Surrogate-model predictions

Bi2Ir2O7(111) on NdCuS2(001); estimated r2SCAN+rVV10 (remark: this method failed a lab check: work of separation); work of separation W_sep 1.58 J m⁻²
Ni3Si(100) on Ge4As2Te7(0001); estimated r2SCAN+rVV10 (remark: this method failed a lab check: work of separation); work of separation W_sep 2.23 J m⁻²